Properties predicted by machine learning for possibly hypothetical materials

With ML-r2SCAN+U+rVV10, we obtain for LiAgMnCl4 (Ama2, #40) a hole mass of 3.3 m_e.

With ML-DFT-r2SCAN, we obtain for the (010) face of LiErO2 (Cmce, #64) a surface energy of 0.86 J/m².

Calculations on Na2YCl4 (Pm, #6) with ML-r2SCAN+U yield a hole mass of 2.69 m_e.

Calculations on CoAl(110) on SrF2(111) (fluorite structure) with ML-r2SCAN+rVV10 (remark: this method failed a lab check) yield a work of separation of 0.45 J/m².

Calculations on a hexagonal CdS(10-10)/Sb2TeSe2(0001) stack with ML-r2SCAN+rVV10 with HSE06 band edges yield a valence offset (film less substrate) of -1.00 eV.

Calculations on amorphous 47Sc2O3–27Ta2O5–26Nb2O5 (mol%) with ML-DFT-r2SCAN (remark: a learned potential made the glass) yield a static dielectric constant of 21.4.

Calculations on the PdSb/Si(111) contact with ML-r2SCAN with HSE06 band edges (remark: this method failed a lab check) yield an electron barrier of 0.62 eV.

Calculations on a neutral indium vacancy in InCo2Si3 (P4/mmm, #123) (In-rich chemical potentials) with ML-DFT-r2SCAN yield a formation energy of 0.15 eV.